Rough figures, taken from calculations and perturbed at random

crystal & system & theory & remark & result \\
\hline
monoclinic HfO2 & O_i interstitial & approximate HSE06 & - & +1/0 thermodynamic level (from VBM) 0.71 eV \\
m-ZrO2 & Al on Zr's site next to Si on Zr's site & approximate HSE06 & the host may rearrange around Al_Zr–Si_Zr(+1); the host may rearrange around Al_Zr–Si_Zr(+2) & transition level above valence band (+2/+1) 0.54 eV \\
β-Ga2O3 & Al atom occupying a Ga site paired with N substituting for O & approximate HSE06 & - & transition level above valence band (0/-1) 1.81 eV \\
wurtzite AlN & Li on the Al sublattice directly beside one Mg atom in place of a host Al atom & approximate HSE06 & - & transition level above valence band (-1/-2) 1.42 eV \\